Estimates, from a fitted model

Each compound, then its ML-estimated elastic constant C11 [GPa]
intermetallic CeRhNi5 (P4/mmm) = 237
intermetallic Sm4MgAl = 68
intermetallic Mg0.032Al0.768Co6.32W0.88 = 277
Fe2.925Ca0.0648Zn0.0162Mg0.069Al1.9Si3O12 = 302
LuW2I3Cl12 = 17.6
intermetallic BePt2 = 357
RbBaF3 (rubidium barium fluoride) = 71
SCo7 = 239